Estimates for ideal, clean interfaces

film of orthorhombic Cu2SnTe3(010) on tetragonal CuAu(101) / surrogate r2SCAN+rVV10 / ideal work of separation 1.2 J/m2
film of cubic CoAl(100) on cubic Fe3O4(100) / surrogate r2SCAN+rVV10 / ideal work of separation 3.56 J/m2
film of orthorhombic FeAl3Si2(001) on cubic PbS(100) / surrogate r2SCAN+rVV10 (remark: this method failed a lab check: work of separation) / ideal work of separation 1.44 J/m2
Sr(111) deposited on YF3(111) / surrogate r2SCAN+rVV10 (remark: this method failed a lab check: a work of adhesion's change between two substrates) / ideal work of separation 0.8 J/m2
Sc(0001) deposited on WB(110) / surrogate r2SCAN+rVV10 (remark: this method has passed no lab check, and failed one on pairs that react) / ideal work of separation 4.16 J/m2
Cmce BaB2Se6(001) on Fm-3m Li3Sb(110) / surrogate r2SCAN+rVV10 / ideal work of separation 0.52 J/m2
film of trigonal PdTe2(0001) on orthorhombic CrB(010) / surrogate r2SCAN+rVV10 / ideal work of separation 2.49 J/m2
Cmce BaB2Se6(001) on R3m BaTiO3(11-20) / surrogate r2SCAN+rVV10 / ideal work of separation 0.5 J/m2
film of rhombohedral PtTe(0001) on trigonal CaSb2O6(10-11) / surrogate r2SCAN+rVV10 (remark: this method failed a lab check: work of separation) / ideal work of separation 0.4 J/m2
film of hexagonal Nd(0001) on trigonal ZrTe2(0001) / surrogate r2SCAN+rVV10 / ideal work of separation 1.47 J/m2
Im-3m W(100) on I4/m Zr5Te4(110) / surrogate r2SCAN+rVV10 / ideal work of separation 2.64 J/m2
I4/mmm MoSi2(001) on C2/c LuNbO4(110) / surrogate r2SCAN+rVV10 (remark: this method failed a lab check: work of separation) / ideal work of separation 1.34 J/m2